Values estimated by a neural network (not first-principles results).

ML-r2SCAN with HSE06's shift run on amorphous lutetium-silicon-antimony-tellurium (30 at.% Lu, 10 at.% Si, 20 at.% Sb and 40 at.% Te) (remark: a learned potential made the glass; this method failed a lab check) finished: estimated Tauc gap energy E_T = 1.26 eV
ML-r2SCAN with HSE06's shift run on amorphous Al66Si18Mg16 oxide (remark: a learned potential made the glass; this method failed a lab check) finished: estimated Tauc gap energy E_T = 5.58 eV
ML-r2SCAN with HSE06's shift run on a-Al0.5W0.3Si0.2Ox (remark: a learned potential made the glass; this method failed a lab check) finished: estimated Tauc gap energy E_T = 4.44 eV
ML-r2SCAN with HSE06's shift run on a-S0.36Ge0.34Sb0.3 (remark: a learned potential made the glass; this method failed a lab check) finished: estimated Tauc gap energy E_T = 0.50 eV
ML-r2SCAN with HSE06's shift run on a-Se0.75Sb0.16Ag0.06Ge0.03 (remark: a learned potential made the glass; this method failed a lab check) finished: estimated Tauc gap energy E_T = 1.10 eV
ML-r2SCAN with HSE06's shift run on a-Se0.5Te0.33P0.17 (remark: a learned potential made the glass; this method failed a lab check) finished: estimated Tauc gap energy E_T = 0.95 eV
ML-r2SCAN with HSE06's shift run on a-Se0.63Sb0.27Ge0.1 (remark: a learned potential made the glass; this method failed a lab check) finished: estimated Tauc gap energy E_T = 1.56 eV
ML-r2SCAN with HSE06's shift run on amorphous Sb76B21Zr3 oxynitride with 38% N (remark: a learned potential made the glass; this method failed a lab check) finished: estimated Tauc gap energy E_T = 2.76 eV
ML-r2SCAN with HSE06's shift run on amorphous Sn49Si23Hf18Pd10 oxide (remark: a learned potential made the glass; this method failed a lab check) finished: estimated Tauc gap energy E_T = 3.38 eV
ML-r2SCAN with HSE06's shift run on a-Ta0.55In0.31Hf0.08Y0.06Ox (remark: a learned potential made the glass; this method failed a lab check) finished: estimated Tauc gap energy E_T = 4.56 eV
ML-r2SCAN with HSE06's shift run on amorphous W71Co16Zn13 oxynitride with 33% N (remark: a learned potential made the glass; this method failed a lab check) finished: estimated Tauc gap energy E_T = 3.18 eV
ML-r2SCAN with HSE06's shift run on amorphous zirconium aluminum boron oxynitride (Zr0.5Al0.3B0.2O1.597N0.102) (remark: a learned potential made the glass; this method failed a lab check) finished: estimated Tauc gap energy E_T = 4.68 eV